At the ML-r²SCAN level, V2ThCaAg2O8 (P-4, No. 81) shows an ε_elec from r2SCAN of 5.7.
At the ML model of a learned potential level, amorphous Sb96Ti4 oxynitride with 6% N shows a mass density ρ_m of 4.8 g/cc.
At the ML-r²SCAN+rVV10 level, the Sb (01-12)/1L α-In2Se3 (tetrahedral In down) junction shows a work per unit area to rigidly separate the interface of 0.3 J m⁻².
At the ML-r²SCAN level, the (013) Rh4Zr3Ge2Si2 surface (Immm, No. 71) shows a surface energy of 2.0 J m⁻².
According to ML-r²SCAN, the GaAs (001)–PdCu3 interface has an interfacial energy γ of 0.8 J m⁻².
According to ML-r²SCAN, the GaP (001)–ZrRuSi interface has an interfacial energy γ of 0.6 J m⁻².
According to ML-r²SCAN, the (0001) surface of LaZr2N3 (P63mc) has a surface energy of 1.4 J m⁻².
According to ML-r²SCAN, NaGeSe2O8 (P2, No. 3) has an effective mass of holes of 7 mₑ.